Task: estimate the ML-r2SCAN meta-GGA result for Sr<sub>3</sub>Ge<sub>6</sub>O<sub>9</sub>N<sub>4</sub> (P3) (300 K).
Answer: lattice contribution to the thermal conductivity 1.12 W/(m·K)